Surrogate-model predictions

ZnO (zinc oxide), defect pair of Ag substituting for Zn and Be substituting for Zn / estimated HSE06 / association energy (isolated defects minus complex) for neutral pair from neutral constituents 0.32 eV
cubic diamond (C), defect pair of substitutional Mg and interstitial Li / surrogate HSE06 / association energy (isolated defects minus complex) for Mg$_{C}^{×}$ + Li$_{i}^{•}$ → (Mg$_{C}$-Li$_{i}$)$^{•}$ 2.72 eV
alpha-quartz SiO$_2$, defect pair of I substituting for O and Nb substituting for Si / estimated HSE06 (remark: shallow levels aren't counted) / (2+/1+) charge transition level above the VBM 3.01 eV
cubic Sc$_2$O$_3$ [Ia$\bar{3}$], defect pair of Na substituting for Sc and Zr substituting for Sc / surrogate HSE06 / association energy (isolated defects minus complex) for Na$_{Sc}$′′ + Zr$_{Sc}$′ → (Na$_{Sc}$-Zr$_{Sc}$)′′′ -0.28 eV
β-Ga$_2$O$_3$, defect pair of interstitial Cu and interstitial Fe / ML-HSE06 (remark: shallow levels aren't counted) / (4+/3+) charge transition level above the VBM 1.31 eV
4H-SiC, defect pair of Pd substituting for Si and vanadium substituting for Si / surrogate HSE06 (remark: shallow levels aren't counted) / (1+/0) charge transition level above the VBM 0.63 eV
GaN (gallium nitride), defect pair of a Ga vacancy and interstitial Cl / ML-estimated HSE06 / association energy (isolated defects minus complex) for V$_{Ga}$′′ + Cl$_{i}^{•}$ → (V$_{Ga}$-Cl$_{i}$)′ 3.93 eV
HfZrO4 [Pc], Cd on Hf's site next to interstitial Li, an ordered alloy / ML-HSE06 / association energy (isolated defects minus complex) for Cd$_{Hf}$′′ + Li$_{i}^{•}$ → (Cd$_{Hf}$-Li$_{i}$)′ 0.81 eV
β-Si3N4 [P63/m], Mg on Si's site next to interstitial vanadium (V, which isn't a vacancy) / ML-HSE06 (remark: shallow levels aren't counted) / (1-/2-) charge transition level below the CBM 0.7 eV
zinc-blende SiGe [F-43m], Pt on Si's site next to Sc on Si's site, an ordered alloy / ML-predicted HSE06 / association energy (isolated defects minus complex) for Pt$_{Si}^{×}$ + Sc$_{Si}$′ → (Pt$_{Si}$-Sc$_{Si}$)′ 0.14 eV
zircon-type HfSiO$_4$, As hopping between interstitial positions, q = +5 / estimated r2SCAN / migration barrier 1.4 eV
rhombohedral LaAlO$_3$, defect pair of Mg substituting for La and Y substituting for Al / ML-predicted HSE06 / association energy (isolated defects minus complex) for Mg$_{La}^{×}$ + Y$_{Al}^{•}$ → (Mg$_{La}$-Y$_{Al}$)$^{•}$ 0.98 eV
sinoite (Si$_2$N$_2$O), defect pair of O on the Si site and Sr substituting for Si / ML-estimated HSE06 / association energy (isolated defects minus complex) for O$_{Si}^{×}$ + Sr$_{Si}$′′ → (O$_{Si}$-Sr$_{Si}$)′′ 1.93 eV
h-BN, defect pair of B on the N site and interstitial Mn / estimated HSE06 / association energy (isolated defects minus complex) for E$_F$ at the VBM 1.71 eV
diamond cubic Si [Fd-3m], B on Si's site next to S on Si's site / estimated HSE06 / association energy (isolated defects minus complex) for neutral pair from neutral constituents 1.4 eV
InP (indium phosphide), defect pair of Nb substituting for In and S substituting for P / ML-HSE06 (remark: shallow levels aren't counted) / (2+/1+) charge transition level above the VBM 0.39 eV
InGaZnO$_4$ (indium gallium zinc oxide) [P2/m], defect pair of Fe substituting for Ga and Mg substituting for In, atomically ordered alloy / ML-predicted HSE06 (remark: shallow levels aren't counted) / (0/1-) charge transition level above the VBM 0.77 eV
zinc-blende GaAs [F-43m], C on As's site next to Mg on Ga's site / ML-HSE06 / association energy (isolated defects minus complex) for neutral pair from neutral constituents -0.15 eV
wurtzite BeO, defect pair of Ba substituting for Be and interstitial Na / estimated HSE06 (remark: shallow levels aren't counted) / (1-/3-) charge transition level below the CBM 0.34 eV
α-Al2O3 [R-3c], I on O's site next to La on Al's site / ML-predicted HSE06 (remark: shallow levels aren't counted) / (2+/1+) charge transition level above the VBM 1.03 eV
bixbyite In2O3 [Ia-3], Y on In's site next to Zr on In's site / ML-estimated HSE06 / association energy (isolated defects minus complex) for Y$_{In}^{×}$ + Zr$_{In}^{•}$ → (Y$_{In}$-Zr$_{In}$)$^{•}$ 0.07 eV
monoclinic HfO$_2$ [P2$_1$/c], defect pair of Ag substituting for Hf and O on the Hf site / ML-HSE06 / association energy (isolated defects minus complex) for Ag$_{Hf}$′′′ + O$_{Hf}^{×}$ → (Ag$_{Hf}$-O$_{Hf}$)′′′ 0.83 eV
TiN (titanium nitride), V$_{N}$-mediated K$_{N}$ diffusion / ML-estimated r2SCAN / migration barrier 3.23 eV
2H-MoS2 [P63/mmc], Al on Mo's site next to interstitial Cl / ML-estimated HSE06 / association energy (isolated defects minus complex) for Al$_{Mo}$′′ + Cl$_{i}^{×}$ → (Al$_{Mo}$-Cl$_{i}$)′′ 1.7 eV
hexagonal La$_2$O$_3$ [P$\bar{3}$m1], defect pair of As substituting for O and interstitial Cl / estimated HSE06 (remark: shallow levels aren't counted) / (4+/2+) charge transition level below the CBM 3.44 eV
2H-WSe$_2$, defect pair of Mg substituting for W and Ti substituting for W / surrogate HSE06 / association energy (isolated defects minus complex) for E$_F$ at the VBM 0.66 eV
anatase TiO2 [I41/amd], Fe on Ti's site next to a vacancy of Ti / ML-HSE06 / association energy (isolated defects minus complex) for Fermi level at the host's own trapped hole's level 0.66 eV
tetragonal SrTiO3 [I4/mcm], Ga on Ti's site next to Nb on Sr's site / surrogate HSE06 / association energy (isolated defects minus complex) for Ga$_{Ti}$′ + Nb$_{Sr}^{••}$ → (Ga$_{Ti}$-Nb$_{Sr}$)$^{•}$ 0.17 eV
C-type Y$_2$O$_3$, defect pair of In substituting for Y and P substituting for O / surrogate HSE06 / association energy (isolated defects minus complex) for neutral pair from neutral constituents 0.84 eV
m-ZrO$_2$, defect pair of I substituting for O and a Zr vacancy / ML-predicted HSE06 / association energy (isolated defects minus complex) for I$_{O}^{•}$ + V$_{Zr}^{×}$ → (I$_{O}$-V$_{Zr}$)$^{•}$ 3.7 eV